Output of a DFT surrogate for known or invented materials:

With an ML model of the study of adsorption in HSE06+D4 (starting from r²SCAN's structures), we obtain for a (21-30)-oriented intermetallic Hf7Fe3 surface (space group P6_3mc) a ΔE_Cl* (HSE06+D4) of -3.11 eV.
With ML-r²SCAN, we obtain for Ta4HgN2TeS2 (space group P-6m2) a predicted VBM–CBM gap of 0.00 eV.
Calculations on NaLa12Ga2CrO24 (space group P1) with ML-r²SCAN yield an incompressibility of 114 GPa.
Calculations on ordered HgS0.5Se0.5 (space group P-4m2) with ML-HSE06 yield a predicted VBM–CBM gap of 0.08 eV.
Calculations on I-42d AgAlTe2(101) on C2/m As2Te3(001) with ML-r²SCAN+rVV10 (remark: this method failed a lab check) yield an interface separation energy of 0.30 J m-2.
With ML-r²SCAN+rVV10, we obtain for the gallium telluride Ga2Te3 (space group I-42d) a predicted VBM–CBM gap of 0.98 eV.
With ML-r²SCAN, we obtain for LaYO2Se (space group P-42m) an incompressibility of 87 GPa.
With ML-r²SCAN, we obtain for a (100)-oriented GdZr6B2Mo surface (space group Imm2) a WF of 3.33 eV.
With ML-r²SCAN, we obtain for the lead lutetium oxide Pb4Lu2O7 (space group P2_1) an electron band mass of 0.75 m0.
With ML-r²SCAN with HSE06 band edges, we obtain for N on S's site in CuAlGeS4 (space group I-4) (remark: further charges may be stable) an acceptor ionization energy (0/-1) of 1.23 eV.
Calculations on the H_S defect in SiS2 (space group I-42d) with ML-HSE06 (remark: further charges may be stable) yield a donor level (+1/0) above E_v of 2.06 eV.
With ML-r²SCAN+rVV10, we obtain for a-Si0.56B0.25Al0.19O1.78 (remark: a learned potential made the glass) a Young's modulus of 59 GPa.